amorphous SiO2/HfO2 with an oxide layer of 75% Li and 25% Sc was studied in ML-DFT (r2SCAN) (remark: a learned potential made the glass; this method failed a lab check; the HfO2 is largely crystalline), where its threshold voltage shift equals -0.715 V.

Within ML-DFT (r2SCAN), the a-SiO<sub>2</sub>/a-HfO<sub>2</sub> interface with Be–Te oxide interlayer (cation ratio 75:25) (remark: a learned potential made the glass; this method failed a lab check; the HfO2 is largely crystalline) is found to have a threshold voltage shift of -0.112 V.

Within ML-DFT (r2SCAN), the a-SiO<sub>2</sub>/a-HfO<sub>2</sub> interface with La–Pb oxide interlayer (cation ratio 75:25) (remark: a learned potential made the glass; this method failed a lab check; the HfO2 is largely crystalline) is found to have a threshold voltage shift of -0.739 V.

an amorphous SiO<sub>2</sub>–HfO<sub>2</sub> dielectric stack whose In–Tm–O interlayer contains 10.9×10¹⁴ cations per square centimetre (50% In and 50% Tm) was studied in ML-DFT (r2SCAN) (remark: a learned potential made the glass; this method failed a lab check; the HfO2 is largely crystalline), where its threshold voltage shift equals -0.167 V.

Within ML-DFT (r2SCAN), the a-SiO<sub>2</sub>/a-HfO<sub>2</sub> interface with U–Mo oxide interlayer (cation ratio 50:50) (remark: a learned potential made the glass; this method failed a lab check; the HfO2 is largely crystalline) is found to have a threshold voltage shift of -0.258 V.

the a-SiO<sub>2</sub>/a-HfO<sub>2</sub> interface with Th–Ta oxide interlayer (cation ratio 75:25) was studied in ML-DFT (r2SCAN) (remark: a learned potential made the glass; this method failed a lab check; the HfO2 is largely crystalline), where its threshold voltage shift equals -0.331 V.

Within ML-DFT (r2SCAN), an amorphous SiO<sub>2</sub>–HfO<sub>2</sub> dielectric stack whose Mo–V–O interlayer contains 3.6×10¹⁴ cations per square centimetre (50% Mo and 50% V) (remark: a learned potential made the glass; this method failed a lab check; the HfO2 is largely crystalline) is found to have a threshold voltage shift of -0.246 V.

amorphous SiO2/HfO2 with an oxide layer of 50% Ac and 50% Al was studied in ML-DFT (r2SCAN) (remark: a learned potential made the glass; this method failed a lab check; the HfO2 is largely crystalline), where its threshold voltage shift equals -0.337 V.

Within ML-DFT (r2SCAN), the a-SiO<sub>2</sub>/a-HfO<sub>2</sub> interface with Ho–Gd oxide interlayer (cation ratio 50:50) (remark: a learned potential made the glass; this method failed a lab check; the HfO2 is largely crystalline) is found to have a threshold voltage shift of -0.392 V.

NbO_x-inserted amorphous SiO<sub>2</sub>/HfO<sub>2</sub> at a cation dose of 3.6×10¹⁴ cm⁻² was studied in ML-DFT (r2SCAN) (remark: a learned potential made the glass; this method failed a lab check; the HfO2 is largely crystalline), where its threshold voltage shift equals -0.238 V.

Within ML-DFT (r2SCAN), the a-SiO<sub>2</sub>/a-HfO<sub>2</sub> interface with Rb–Al oxide interlayer (cation ratio 75:25) (remark: a learned potential made the glass; this method failed a lab check; the HfO2 is largely crystalline) is found to have a threshold voltage shift of -1.631 V.

Within ML-DFT (r2SCAN), amorphous SiO2/HfO2 with an oxide layer of 50% B and 50% Ca (remark: a learned potential made the glass; this method failed a lab check; the HfO2 is largely crystalline) is found to have a threshold voltage shift of -0.605 V.

Within ML-DFT (r2SCAN), the a-SiO<sub>2</sub>/a-HfO<sub>2</sub> interface with Li–Ag oxide interlayer (cation ratio 75:25) (remark: a learned potential made the glass; this method failed a lab check; the HfO2 is largely crystalline) is found to have a threshold voltage shift of -1.050 V.

the a-SiO<sub>2</sub>/a-HfO<sub>2</sub> interface with Mo–La oxide interlayer (cation ratio 50:50) was studied in ML-DFT (r2SCAN) (remark: a learned potential made the glass; this method failed a lab check; the HfO2 is largely crystalline), where its threshold voltage shift equals -0.439 V.

the a-SiO<sub>2</sub>/a-HfO<sub>2</sub> interface with Ca–V oxide interlayer (cation ratio 50:50) was studied in ML-DFT (r2SCAN) (remark: a learned potential made the glass; this method failed a lab check; the HfO2 is largely crystalline), where its threshold voltage shift equals -0.462 V.

Within ML-DFT (r2SCAN), the a-SiO<sub>2</sub>/a-HfO<sub>2</sub> interface with Ce–Tc oxide interlayer (cation ratio 75:25) (remark: a learned potential made the glass; this method failed a lab check; the HfO2 is largely crystalline) is found to have a threshold voltage shift of -0.452 V.

Within ML-DFT (r2SCAN), the a-SiO<sub>2</sub>/a-HfO<sub>2</sub> interface with Tb–Ta oxide interlayer (cation ratio 75:25) (remark: a learned potential made the glass; this method failed a lab check; the HfO2 is largely crystalline) is found to have a threshold voltage shift of -0.288 V.

the a-SiO<sub>2</sub>/a-HfO<sub>2</sub> interface with P–U oxide interlayer (cation ratio 50:50) was studied in ML-DFT (r2SCAN) (remark: a learned potential made the glass; this method failed a lab check; the HfO2 is largely crystalline), where its threshold voltage shift equals -0.452 V.

Within ML-DFT (r2SCAN), the a-SiO<sub>2</sub>/a-HfO<sub>2</sub> interface with Al–Y oxide interlayer (cation ratio 75:25) (remark: a learned potential made the glass; this method failed a lab check; the HfO2 is largely crystalline) is found to have a threshold voltage shift of -0.021 V.

Within ML-DFT (r2SCAN), the a-SiO<sub>2</sub>/a-HfO<sub>2</sub> interface with Sn–Zr oxide interlayer (cation ratio 75:25) (remark: a learned potential made the glass; this method failed a lab check; the HfO2 is largely crystalline) is found to have a threshold voltage shift of -0.057 V.

amorphous SiO2/HfO2 with an oxide layer of 75% La and 25% Li was studied in ML-DFT (r2SCAN) (remark: a learned potential made the glass; this method failed a lab check; the HfO2 is largely crystalline), where its threshold voltage shift equals -0.745 V.

Within ML-DFT (r2SCAN), the a-SiO<sub>2</sub>/a-HfO<sub>2</sub> interface with Be–U oxide interlayer (cation ratio 75:25) (remark: a learned potential made the glass; this method failed a lab check; the HfO2 is largely crystalline) is found to have a threshold voltage shift of 0.041 V.

Within ML-DFT (r2SCAN), the a-SiO<sub>2</sub>/a-HfO<sub>2</sub> interface with Mo–Pm oxide interlayer (cation ratio 50:50) (remark: a learned potential made the glass; this method failed a lab check; the HfO2 is largely crystalline) is found to have a threshold voltage shift of -0.354 V.

Within ML-DFT (r2SCAN), amorphous SiO2/HfO2 with an oxide layer of Te, at 10.9×10¹⁴ cations/cm² (remark: a learned potential made the glass; this method failed a lab check; the HfO2 is largely crystalline) is found to have a threshold voltage shift of -0.913 V.